compound; functional; remark; W_sep [J m⁻²]
Pd(111) on ReB2(10−10) (rhenium diboride structure); ML-r²SCAN+rVV10; this method failed a lab check; 4.72
Ta(110)/ZnO(112̄0) stack; ML-r²SCAN+rVV10; this method failed a lab check; 2.84
Ag(111)/TaC(001) stack; ML-r²SCAN+rVV10; this method failed a lab check; 1.69
Rh(111) on TiSi2(010) (C49 structure); ML-r²SCAN+rVV10; this method failed a lab check; 4.84
Tl(0001) on TiSi(210) (FeB structure); ML-r²SCAN+rVV10; this method failed a lab check; 1.19
Pt(001) on MoB(110) (α-MoB structure); ML-r²SCAN+rVV10; this method failed a lab check; 4.48
Cr(110)/Mo-terminated Mo₂B(001) stack; ML-r²SCAN+rVV10; this method failed a lab check; 4.88
Na(110) on HfC(001) (rock salt structure); ML-r²SCAN+rVV10; this method failed a lab check; 0.93